However they are worded, all statements below give machine-learned estimates of the named method's results, not calculations or measurements. Some random noise has been added.

For the association energy (energy released on pairing, with all species neutral) of a defect pair in ZrSiO4 with the N_i defect next to a single Ni interstitial, surrogate HSE06 yields 5.1 eV.
Surrogate HSE06 | the Bi-on-As substitution directly beside Ta at an interstitial site in zinc-blende BAs | defect binding energy (pair and separate parts all uncharged, positive means bound) | 0.46 eV
Using surrogate HSE06, we find that the defect-pair binding energy (all species neutral, positive for attraction) for the defect formed when the S monovacancy captures an interstitial Zn atom in ZnS (F-43m) is 3.1 eV.
The entry for TiN(001)/molybdenum disilicide-type MoSi2(001) with an amount of F equivalent to 0.60 ML between film and substrate (remark: this method has passed no lab check, and failed one on pairs that react) records the surrogate r2SCAN+rVV10 work of separation after relaxation as 1.4 J/m².
The predicted binding energy (separated minus paired, all defects neutral) for a substitutional Ti atom as a nearest neighbour of the Nb interstitial in silicon, using surrogate HSE06, is about 1.26 eV.
In the case of a pair of adjacent defects in monolayer WS2 comprising the Cu adatom and Li substituting for W, the defect binding energy (pair and separate parts all uncharged, positive means bound) from surrogate HSE06 is 2.7 eV.
If you need the pairwise binding energy for a complex of Zn at a site normally held by W and interstitial Zr at nearest-neighbour separation in bulk 2H-WS2 (remark: all defects neutral), surrogate HSE06 gives about 4.2 eV.
According to surrogate r2SCAN, the best-site segregation energy (interface minus semiconductor interior) for one Au atom in an interstitial position in the interfacial region of ZrGe2/Si(001) (remark: an idealized interface) equals -2.1 eV.
As for Se on the Si sublattice paired with a single Zn interstitial at nearest-neighbour distance in SiGe (F-43m) (remark: all defects neutral), the binding energy with surrogate HSE06 comes out at about 1.2 eV.
As for V-ended A15-type V3Si(111) covered first with an amount of Cl equivalent to 1/4 ML and then with Zn(0001) (remark: not checked against measurements), the work of separation with surrogate r2SCAN comes out at 0.2 J/m².
Checked the surrogate HSE06 neutral binding energy (referenced to the two isolated neutral defects, positive if pairing is favoured) for a defect pair in Ge (Fd-3m) with the Mo interstitial next to an extra F atom between lattice sites and got about 1.2 eV.
For an extra O atom between lattice sites and one Zr atom in an interstitial position side by side in silicon, surrogate HSE06 gives the complex binding energy (sum of the two neutral formation energies minus that of the neutral pair) as about 0.7 eV.
At the surrogate r2SCAN level, the work of separation (relaxed separated slabs minus the joined interface, per unit area, with the impurity on its preferred side) for the Bi(0001)/HfSi2(111) (C49 structure) stack with a sheet density of 1.1e15 H atoms per cm² between the layers (remark: not checked against measurements) is 0.2 J/m².
Evaluating the segregation energy (negative when the best interface site is more stable than a site inside the semiconductor) for the Li interstitial at the buried interface of YRh2-covered SiGe(001) (remark: an idealized interface) with surrogate r2SCAN gives 0.0 eV.
In this work, the neutral-interstitial binding energy for the dopant-decorated vacancy Zn3V in germanium after capturing the Zr_i defect at the surrogate HSE06 level is 2.01 eV.
